Rough figures, taken from calculations and perturbed at random

Formula & Case & Method & +3/+2 level, VBM-referenced [eV] \\
\hline
polar orthorhombic HfO2 & nearest-neighbor pair of substitutional N on the O sublattice and a N_O substitution & approximate HSE06 & 2.9 \\